Predictions of a model fitted to DFT for known or invented materials (not first-principles results)

At the ML-DFT (r2SCAN) level, Sc3In3Se4S2 (Cmcm) shows a clamped-ion permittivity ε∞ computed with the r2SCAN functional of 11. According to ML-DFT (r2SCAN), glassy Al24.5Si16.3O39.1N20.1 (remark: a learned potential made the glass) has a formation energy of -2.3 eV per atom. According to ML-r²SCAN+rVV10 with HSE06 band edges, a HfTe2 (0001) contact to AlN (10-10) (remark: this method failed a lab check) has a Schottky barrier Φn of 3.9 eV. According to ML-r²SCAN and r²SCAN+rVV10, Sn2SiS6 (C2/c) has an optical dielectric constant of 5.4. At the ML-r²SCAN+rVV10 level, the Bi4Ge3O12 (110)/CdSiAs2 (101) interface (remark: this method failed a lab check) shows a work of separation (WoS) of 0.8 J m-2. At the ML-DFT (r2SCAN) level, monoclinic GdSiBiO5 (Pm) (remark: without LO-TO splitting) shows a highest phonon wavenumber at q = 0 (without LO–TO splitting) of 952 cm^-1. At the ML-r²SCAN+rVV10 level, the Al (110)–1L α-In2Se3 (tetrahedral In down) interface shows a work of adhesion W_adh for rigid separation of 0.7 J m-2. At the ML-r²SCAN+rVV10 level, monoclinic GaInK2S4 (C2/c) shows an estimated energy gap of 2.6 eV. According to ML-r²SCAN+rVV10, glassy Si0.24C0.76:H (4 at.% H, 2.728 g/cc) (remark: a learned potential made the glass) has an elastic modulus of 286 GPa. At the ML-r²SCAN+rVV10 level, the (310) surface of tetragonal Ga5P3 (I4/mcm) shows a work function φ of 4.6 eV. At the ML-r²SCAN+rVV10 level, the PdTe2–1L ZrSe2 interface shows a work of adhesion W_adh for rigid separation of 0.3 J m-2. According to ML-DFT (r2SCAN), monoclinic Cu10Mg14CaP6O40 (Cc) has a hole effective mass mp* of 19 mₑ.